Formula & Theory & Remark & Electron barrier [eV] \\
\hline
Er₅Si₃/diamond(110) stack & ML-r2SCAN with HSE06 band edges & this method failed a lab check; 4f levels left out & 4.21 \\
WGe₂/Ga₂AsP(001) stack & ML-r2SCAN with HSE06 band edges & this method failed a lab check & 1.09 \\
ScB₁₂/SiGe(110) stack & ML-r2SCAN with HSE06 band edges & this method failed a lab check & 0.61 \\
Zr₃Cu₄Si₂/InAlAs₂(110) stack & ML-r2SCAN with HSE06 band edges & this method failed a lab check & 0.40 \\
RhPb₂/SiGe(110) stack & ML-r2SCAN with HSE06 band edges & this method failed a lab check & 0.76 \\
ZrRh₃/α-Ga₂O₃(0001) stack & ML-r2SCAN with HSE06 band edges & this method failed a lab check & 0.53 \\
LaZn₄/O-terminated diamond(110) stack & ML-r2SCAN with HSE06 band edges & this method failed a lab check & 3.58 \\
PtAl₂/diamond(110) stack & ML-r2SCAN with HSE06 band edges & this method failed a lab check & 4.43 \\
Ti₅Sn₃/GaAs(110) stack & ML-r2SCAN with HSE06 band edges & this method failed a lab check & 0.51 \\
Mo₂B/CdZnTe₂(001) stack & ML-r2SCAN with HSE06 band edges & this method failed a lab check & 0.86 \\
MgIr₂/SiGe(110) stack & ML-r2SCAN with HSE06 band edges & this method failed a lab check & 0.74 \\
Nb2Se on β-Ga2O3(100) & ML-r2SCAN with HSE06 band edges & this method failed a lab check & 0.33 \\
Ta₃Au/ZnO(0001̄) stack & ML-r2SCAN with HSE06 band edges & this method failed a lab check & 0.18 \\
Ni₃Si/InAlAs₂(001) stack & ML-r2SCAN with HSE06 band edges & this method failed a lab check & 0.62 \\
ZrBi/BAs(001) stack & ML-r2SCAN with HSE06 band edges & this method failed a lab check & 1.10 \\
MgAu on AlN(000-1) & ML-r2SCAN with HSE06 band edges & this method failed a lab check & 2.46 \\
LaRh₂/InGaAs₂(001) stack & ML-r2SCAN with HSE06 band edges & this method failed a lab check & -0.32 \\
FeGe/GaN(0001̄) stack & ML-r2SCAN with HSE06 band edges & this method failed a lab check & 0.33 \\
V₂Ga₅/diamond(110) stack & ML-r2SCAN with HSE06 band edges & this method failed a lab check & 4.29 \\
Au2Pb on AlGaN2(10-10) & ML-r2SCAN with HSE06 band edges & this method failed a lab check & 2.04 \\
TiZn₂/GaN(101̄0) stack & ML-r2SCAN with HSE06 band edges & this method failed a lab check & 0.61 \\
WGe₂/β-Ga₂O₃(2̄01) stack & ML-r2SCAN with HSE06 band edges & this method failed a lab check & 0.53 \\
AuIn2 on Ga2AsSb(110) & ML-r2SCAN with HSE06 band edges & this method failed a lab check & 0.25 \\
Au2Pb on Si(001), with segregated Ir & ML-r2SCAN with HSE06 band edges & this method failed a lab check & 0.67 \\
Hf₂Au/6H-SiC(0001̄) stack & ML-r2SCAN with HSE06 band edges & this method failed a lab check & 0.80 \\
ErAu/AlGaN₂(0001̄) stack & ML-r2SCAN with HSE06 band edges & this method failed a lab check; 4f levels left out & 1.55 \\
AuSn/Ga₂AsSb(110) stack & ML-r2SCAN with HSE06 band edges & this method failed a lab check & 0.25 \\
YAu on c-BN(110) & ML-r2SCAN with HSE06 band edges & this method failed a lab check & 2.61 \\
V₃Ir/InAlAs₂(001) stack & ML-r2SCAN with HSE06 band edges & this method failed a lab check & 0.65 \\
LaH₂/Ge(001) stack & ML-r2SCAN with HSE06 band edges & this method failed a lab check & 0.27 \\
SrSi on GaN(10-10) & ML-r2SCAN with HSE06 band edges & this method failed a lab check & 0.81 \\
TaB on AlAs(001) & ML-r2SCAN with HSE06 band edges & this method failed a lab check & 0.92 \\